Surrogate-model predictions

zirconium tritelluride (10-1) on top of LaPt2 (110) by estimated r²SCAN+rVV10 -> ideal work of separation (W_sep) 1.7 J/m²
AuSn (10-11) on top of palladium monotelluride (10-11) by estimated r²SCAN+rVV10 -> ideal work of separation (W_sep) 1.69 J/m²